formula  method  work of adhesion W$_{adh}$ for rigid separation [J/m²]
Al (110)/monolayer MoSi$_{2}$N$_{4}$ contact  ML-r2SCAN+rVV10  0.28